- FePd2Te2 in Ibam: ML-r2SCAN plasma frequency ω_p 2.46 eV